Within ML-r2SCAN, Bi2MgS4 (space group Pnma) is found to have a mean lattice thermal conductivity with one isotope of each element at 300 K by the Boltzmann equation in r2SCAN of 1.38 W/(m K).
A (10-11) slab of GaSc7O12 (space group R-3) (from the bulk band edges) was studied in ML-HSE06, where its ionization energy equals 7.27 eV.
amorphous SiO2/HfO2 with an oxide layer of 75% Y and 25% Dy was studied in ML-r2SCAN (remark: a learned potential made the glass; this method failed a lab check; the HfO2 is largely crystalline), where its threshold shift equals -0.390 V.
Eu substituting for Hg in AgCsHgSiS4 (space group I-4) was studied in ML-DD-RSH-CAM (remark: further charges may be stable), where its transition level above valence band (+1/0) equals 0.88 eV.
NbPt2/Si(111) was studied in ML-r²SCAN with HSE06 band edges (remark: this method failed a lab check), where its electron barrier equals 0.68 eV.
Within ML-r2SCAN, SrZnAl2S5 (space group C222) is found to have a hole mass of 1.35 m_e.
A (111) slab of La2Tm3Rh5 (space group Pm-3m) was studied in ML-RPBE, where its adsorption energy of C by RPBE equals 2.18 eV.
Within ML-HSE06, C20H22MgN8O6 (space group P-1) is found to have a predicted band gap of 4.01 eV.
Within ML-r2SCAN, a (11-22) slab of W2Ti3Si (space group P6_3/mmc) is found to have a work function of 3.93 eV.
Within ML-r2SCAN, crystalline V3WN4 on amorphous Al2O3 with 2 O/nm² between them (remark: a learned potential made the glass; this method failed a lab check) is found to have an effective work function of 4.45 eV.
Within ML-r²SCAN+rVV10, C15H13As3 (space group P321) is found to have a hole mass of 5.7 m_e.
Within ML-r²SCAN+rVV10, cubic SrO(100) covered by cubic Pd(111) (remark: this method failed a lab check) is found to have a work of separation of 1.12 J/m².
Within ML-RPBE, the (105) surface of CeRu2Si2 (space group I4/mmm) is found to have an adsorption energy of CO by RPBE of -1.78 eV.
Within ML-r²SCAN+rVV10, melt-quenched amorphous TiSbS (atomic ratio Ti:Sb:S = 11:76:13) (remark: a learned potential made the glass) is found to have a density of 5.65 g/cm³.
Within ML-r²SCAN+rVV10, BaHfSe3 (space group P-1) is found to have a predicted band gap of 0.63 eV.
Within ML-HSE06+D3, La2MgS4 (space group P21) is found to have a predicted band gap of 2.51 eV.
Within ML-r²SCAN+rVV10, tetragonal GeO2(110) covered by hexagonal CdBr2(0001) [4H polytype] (remark: this method failed a lab check) is found to have a work of separation of 0.25 J/m².
The (201) surface of Zr2ZnSi2 (space group P4/mbm) was studied in ML-r2SCAN, where its surface energy equals 1.54 J/m².
Ca2RuAl2 (space group C2/m) was studied in ML-r2SCAN, where its bulk modulus equals 49.7 GPa.
ZnSn2SiO5 (space group P1) was studied in ML-r²SCAN+U, where its predicted band gap equals 2.03 eV.
Within ML-r²SCAN+rVV10, Hg2Sc4O2SeS4Cl2 (space group Pm) is found to have a shear modulus of 20.3 GPa.
In3Sn3Se8 (space group R-3m) was studied in ML-r²SCAN+rVV10, where its predicted band gap equals 0.00 eV.
Within ML-r2SCAN, a dilute Sn solute in Al (space group Fm-3m) is found to have a heat of solution from its element of 1.14 eV.
Within ML-r²SCAN with HSE06 band edges, a Rh vacancy defect in RhSbP (space group P2_1/c) (remark: further charges may be stable) is found to have a transition level above valence band (0/-1) of 0.37 eV.
Within ML-r²SCAN+rVV10, a Cu3Au(111) coating on NiGe(210) (remark: this method failed a lab check) is found to have a work of separation of 2.42 J/m².
Within ML-r2SCAN, Y18Al5Zn12Ga10 (space group P-43m) is found to have a plasma frequency of 1.66 eV.
Within ML-r²SCAN+rVV10 with HSE06 band edges, the W self-interstitial in Gd2W2O9 (space group Pbcn) (remark: further charges may be stable) is found to have a transition level above valence band (+1/0) of 3.88 eV.
Within ML-r²SCAN+rVV10 with HSE06 band edges, Sb on S's site in SnS2 (space group R-3m) (remark: further charges may be stable) is found to have a transition level above valence band (+1/0) of 1.28 eV.
Within ML-r2SCAN, Mo2N/AlGaSb2(001) is found to have an interface energy of 0.81 J/m².
Within ML-HSE06, Sb substituting for Ge in GeO2 (space group P3_221) (remark: further charges may be stable) is found to have a transition level above valence band (+1/0) of 3.90 eV.
melt-quenched amorphous Si26.2Al9.1Y1.1O55.3N8.3 was studied in ML-r2SCAN (remark: a learned potential made the glass), where its formation energy equals -2.69 eV/atom.
Within ML-r2SCAN, ZrSnRh (space group Fd-3m) is found to have a phonon-limited resistivity at 300 K of 97 μΩ cm.